Learned estimates of DFT results:

Compound; Method; Remark; Result
cubic KBr (100)/cubic PbSe (100) interface; ML-r²SCAN+rVV10 with HSE06 band edges; -; valence band offset of KBr with respect to PbSe -2.7 eV
cubic ZrO2 (111)/orthorhombic Rb2Se3 (110) interface; ML-r²SCAN+rVV10 with HSE06 band edges; -; valence band offset of ZrO2 with respect to Rb2Se3 -2.7 eV
P-3m1 MgCl2(0001) on F-43m BP(110); ML-r²SCAN+rVV10 with HSE06 band edges; -; valence band offset of MgCl2 with respect to BP -3.0 eV
P63mc GaN(11-20) on P4/nmm LaSF(001); ML-r²SCAN+rVV10 with HSE06 band edges; -; valence band offset of GaN with respect to LaSF 0.2 eV
orthorhombic AlGaN2 (010) [wurtzite (10-10)]/ferroelectric orthorhombic HfO2 (100) interface; ML-r²SCAN+rVV10 with HSE06 band edges; -; valence band offset of AlGaN2 with respect to HfO2 1.6 eV
tetragonal NiSi3P4 (102)/brownmillerite-type Ca2Al2O5 (010) interface; ML-r²SCAN+rVV10 with HSE06 band edges; -; valence band offset of NiSi3P4 with respect to Ca2Al2O5 3.4 eV
R-3m RbHoO2(10-11) on P42/mnm SnO2(100); ML-r²SCAN+rVV10 with HSE06 band edges; 4f levels left out; valence band offset of RbHoO2 with respect to SnO2 1.6 eV
monoclinic ZrO2 (110)/tetragonal ZrO2 (101) interface; ML-r²SCAN+rVV10 with HSE06 band edges; -; valence band offset of the film with respect to the substrate 0.4 eV